# Machine-learning estimates for possibly hypothetical materials (not calculations)

With ML-r2SCAN meta-GGA, we obtain for tetragonal La2SeTeF2 [P4mm, no. 99] a position of the strongest infrared absorption band of 175 cm^-1.